Ca(111) deposited on La2O3(0001) / ML-r2SCAN+rVV10 (remark: this method failed a lab check) / W_sep 0.86 J m⁻²
Pd(111) on KBr(110) (rock salt structure) / ML-r2SCAN+rVV10 (remark: this method failed a lab check) / W_sep 0.66 J m⁻²
Rh(111) on TiC(001) (rock salt structure) / ML-r2SCAN+rVV10 (remark: this method failed a lab check) / W_sep 3.74 J m⁻²
Nb(110) deposited on ZnWO4(010) / ML-r2SCAN+rVV10 (remark: this method failed a lab check) / W_sep 2.06 J m⁻²
Na(110) deposited on Si-terminated W5Si3(110) / ML-r2SCAN+rVV10 (remark: this method failed a lab check) / W_sep 1.39 J m⁻²
Ba(110) deposited on CaMoO4(001) / ML-r2SCAN+rVV10 (remark: this method failed a lab check) / W_sep 1.20 J m⁻²
CuZn(110) on OsB2(110) (ruthenium diboride structure) / ML-r2SCAN+rVV10 (remark: this method failed a lab check) / W_sep 3.12 J m⁻²
Os(0001) deposited on Ta2Si(101) / ML-r2SCAN+rVV10 (remark: this method failed a lab check) / W_sep 5.27 J m⁻²